Output of a DFT surrogate for materials that may not exist:

ML-r2SCAN+rVV10 with HSE06 band edges gives Pm3̄m TaIr₃(110)/P4̄m2 InGaAs₂(100) [zincblende (110)] (remark: this method failed a lab check) an n-type Schottky barrier of 0.03 eV.
ML-DFT (r2SCAN) gives Ba₃VTe₅ [P6₃/mcm] a ΔHf of -1.53 eV/atom.
ML-DFT (r2SCAN) gives the (112) surface of Hf2ZrP [Cmcm] an E_vac − EF of 3.78 eV.
ML-r2SCAN+U gives Sr3NiTa2O9 [P-3m1] (remark: without LO-TO splitting) a highest optical phonon frequency at Γ of 881 cm⁻¹.
an ML model of the study of adsorption in HSE06+D4 (starting from r2SCAN's structures) predicts that the Cu₅Te₂F(112̄) surface [P2₁/c] has a ΔE_ads of S (HSE06-D4) of -0.06 eV.
ML-DFT (r2SCAN) predicts that Ta in Ti at 750 K has a free energy of grain boundary segregation of -0.21 eV.
ML-r2SCAN+rVV10 gives Zn2DyAl3Se8 [P1] a K0 of 46.0 GPa.
ML-r2SCAN+rVV10 predicts that I4/mmm In(101) on I4/mmm Ba4As2O(001), fit 3 (remark: this method failed a lab check) has a work of separation of 0.79 J m-2.
ML-r2SCAN with HSE06's shift predicts that amorphous 40.9B₂O₃-54SiO₂-5.1K₂O (mol%) (remark: a learned potential made the glass; this method failed a lab check) has an estimated optical band gap (Tauc) of 7.80 eV.
ML-r2SCAN+rVV10 predicts that amorphous Mg70B30 oxide (remark: a learned potential made the glass) has an elastic modulus of 107 GPa.
ML-r2SCAN+rVV10 with HSE06 band edges predicts that an I4₁/a BaMoO₄(001)/F4̄3m BN(100) stack has a valence band offset ΔEv (positive if lower in BN) of -3.11 eV.
ML-DFT (r2SCAN) gives the β-Ga₂O₃(001)/V₂AlC interface an interfacial energy of -0.70 J m-2.
ML-r2SCAN+rVV10 with HSE06 band edges predicts that a CuAu(101) coating on LaPO₄(010) has an n-type Schottky barrier of 3.97 eV.
ML-r2SCAN+U predicts that Cs₂NiF₄ [I4/mmm] has a hole effective mass of 16.2 m_0.
ML-DFT (r2SCAN) predicts that Mn₂Zn₆Bi₂Pd₁₉ [P2₁/m] has an estimated electronic band gap of 0.00 eV.
ML-DD-RSH-CAM predicts that O vacancy in YNi2InO7 [P4122] (remark: further charges may be stable) has an E(+1/0) - E_VBM of 1.54 eV.
ML-HSE06 + SOC predicts that the AlAsP (50% P)/SiSn (12.5% Sn) heterojunction on GaAs(110) (remark: this method failed a lab check) has a valence band offset ΔEv (positive if lower in Si₀.₈₇₅Sn₀.₁₂₅) of -0.86 eV.
ML-DFT (r2SCAN) predicts that FeCo₃B₃ [Pnma] has a bare plasma frequency ωpl of 2.67 eV.
ML-r2SCAN+rVV10 predicts that Cmcm ScSi(010) on Pm-3m CsAu(110) (remark: this method failed a lab check) has a work of separation of 0.89 J m-2.
ML-DFT (r2SCAN) predicts that neutral V_Lu in La₂LuSi₃ [Fmmm] (at the Lu-rich extreme) has a formation energy of 2.53 eV.
ML-DFT (r2SCAN) gives amorphous 50.5P₂O₅-35.2Ga₂O₃-4.8Ta₂O₅-9.5ZrO₂ (mol%) (remark: a learned potential made the glass) a static dielectric constant ε0 of 6.54.
ML-DFT (r2SCAN) predicts that Ti₃Ga₃Se₄S₄ [Fd3̄m] has a shear modulus of 32.7 GPa.
ML-DFT (r2SCAN) predicts that Ba2Zn2Ga3SnRh4 [R3m] has a bare plasma frequency ωpl of 3.58 eV.
ML-r2SCAN+rVV10 gives Li2In2SeS3 [C2] a ΔHf of -1.08 eV/atom.
ML-hybrid DFT (HSE06) predicts that Ta₂Mo₂O₁₁ [R3̄m] has an estimated electronic band gap of 4.00 eV.
an ML model of a dielectric-dependent hybrid + SOC predicts that the β-AlIn₀.₅Ga₀.₅O₃/β-(Al₀.₇₅In₀.₂₅)₂O₃ heterojunction on β-Al₀.₇₅In₀.₂₅GaO₃(001) (remark: this method failed a lab check) has a valence band offset ΔEv (positive if lower in β-Al₁.₅In₀.₅O₃) of 0.29 eV.
ML-r2SCAN with hybrid band edges gives a-Be₀.₉La₀.₁O₁.₀₅ on top of 4H-SiC (remark: a learned potential made the glass; this method failed a lab check) a conduction band offset ΔEc (positive if lower in 4H-SiC) of 1.74 eV.
ML-DFT (r2SCAN) gives the TaNiRuB₂(001) surface [Imm2] an E_vac − EF of 4.61 eV.
ML-hybrid DFT (HSE06) predicts that Cu₂Sn₂Hg₂Sb₂Te₇ [P4mm] has an estimated electronic band gap of 0.00 eV.
ML-DFT (r2SCAN) predicts that In₂Co₂Al [R3̄m] has a bare plasma frequency ωpl of 3.27 eV.
ML-r2SCAN+rVV10 predicts that Ge2Bi5 [P-1] has an estimated electronic band gap of 0.00 eV.
ML-RPBE predicts that the (001) surface of Dy3Ni3S [Cmcm] has a hydrogen adsorption energy calculated with the RPBE functional of -0.63 eV.